| crystal | space group | theory | N(EF) [per eV per atom] |
|---|---|---|---|
| Cu3GeSeO3 | Cm | ML-r²SCAN | 0.373 |
| Ca7LaPt15Au17 | Pmmm, no. 47 | ML-r²SCAN | 0.335 |
| Zn2Mo2C3 | C2/m, no. 12 | ML-r²SCAN | 0.214 |
| Ti3Nb3Si4 | Amm2, no. 38 | ML-r²SCAN | 0.359 |
| La14TiGa10Co6Pd | P2/m | ML-r²SCAN | 0.645 |
| Ba8ZnN2 | C2/m, no. 12 | ML-r2SCAN+rVV10 | 0.589 |
| Sr2Pd8Sb | Amm2 | ML-r²SCAN | 0.465 |
| SrIrSn2 | Cmcm | ML-r²SCAN | 0.409 |
| Sc3AgIn2 | P4/mmm, no. 123 | ML-r²SCAN | 0.627 |
| Ni3WS8 | Cm, no. 8 | ML-r2SCAN+rVV10 | 0.169 |
| Ca2Zr6Pt2Rh5F | P4mm | ML-r²SCAN | 0.511 |
| Ca2NbPt3Ge4 | P-4m2, no. 115 | ML-r²SCAN | 0.402 |